Estimates, from a fitted model

For each compound: ML-estimated Debye θ [K]; ML-estimated bulk modulus K [GPa]; ML-estimated enthalpy of formation ΔH_f [eV atom⁻¹]; ML-estimated thermal conductivity [W m⁻¹ K⁻¹]
DyMg2.85Ga0.15, 304 45.7 -0.15 21
BaTl2SiSe4, 146 26.4 -0.99 0.43
Sm2Ir0.04Ru1.96O7, 467 190 -2.45 3.5
Ge1 In5 Ti1, 211 65 -0.18 17
Co2SbAu, 264 151 0.00 18
Te2Pt0.43Au0.57, 185 51 -0.16 1.4
In1 Pt1 Ru5, 328 249 -0.03 16
HgLu2Se4, 169 64 -1.50 1.3
C2 Fe1 La1, 441 145 -0.29 6.7
Ni4 Sb10 Sn2, 236 81 -0.20 18
Gd0.75Lu0.25Ga2Ir3 (P6/mmm), 290 191 -0.67 12
NdBNb, 295 98 -0.36 16
Co5Si3, 522 208 -0.45 13
Fe7Se6.4S1.6, 220 36.5 -0.40 2.6
Cl7 Rb3 W1, 152 14.4 -1.73 0.9
In0.3As0.7, 224 45.9 -0.15 2.0
YPtSn, 264 118 -1.11 18
Ta0.37Mo0.63, 370 243 -0.16 120
LaGa1.8As0.2Ir3, 330 179 -0.69 13
Co4 La1 Sb12, 305 92 -0.28 3.7
Zr2Pd0.4Al0.6, 294 108 -0.47 11
Ga2 Ho3 Mn3 Ni1 (P-62m), 281 76 -0.41 3.7
Eu7 O20 P2 S5, 367 95 -2.68 3.2
Hf0.12Ti0.88, 341 104 -0.04 17